Approximate values: calculated results with some random noise added.

Going by approximate HSE06, the migration barrier height along [0 1 0] for migration of the W interstitial in ordered crystalline InGaZnO4 (P2/m, No. 10, charge state +4) (remark: In r2SCAN a form with the displaced host atom further from the guest, or the host further rearranged, lies up to 0.8 eV below the lowest compact form) should be about 1.1 eV.
The approximate r2SCAN value of the migration barrier height along [0 0 1] for Cl migration by the interstitial mechanism in SnO2 (P42/mnm, rutile, charge +1) is 0.3 eV.
Using approximate HSE06, we find that the E_mig for 3D diffusion for Sr migration by the vacancy mechanism in TiO2 (P42/mnm, rutile, on Ti's site, paired with a vacancy of Ti, charge -6) (remark: The guest and the vacancy have formal charges of one sign, so they may repel, and be kept together only by the definition) is 2.3 eV.
Property: migration barrier in the (1 0 0) plane; system: migration of the Pd interstitial in monoclinic HfO2 (P21/c, No. 14, charge state 0); approximate r2SCAN value: about 2.76 eV.
Q: What is the approximate r2SCAN migration barrier in the (0 0 1) plane for migration of the Li interstitial in ordered zinc-blende In0.5Ga0.5As (P-4m2, No. 115, charge state +1)? A: 0.20 eV.
The predicted E_mig for 3D diffusion for migration of the Ni interstitial in diamond-cubic Si (Fd-3m, No. 227, charge state 0), using approximate HSE06, is 0.07 eV.
Our approximate HSE06 estimate of the migration barrier height along [1 0 1] for migration of the Ta interstitial in monoclinic ZrO2 (P21/c, No. 14, charge state +5) (remark: The lowest form's or the saddle's largest moves, in the smaller cell and then in HSE06, add up to over 0.8 Å, so HSE06's value is less sure) is 1.93 eV.
With the approximate r2SCAN functional, the E_mig for 3D diffusion for migration of the He interstitial in bixbyite In2O3 (Ia-3, No. 206, charge state 0) works out to 0.90 eV.
The migration barrier in the (0 0 1) plane obtained with approximate HSE06 for migration of the Fe interstitial in bulk 2H-WSe2 (P63/mmc, No. 194, charge state +1, unpaired electrons: 3) is about 0.07 eV.
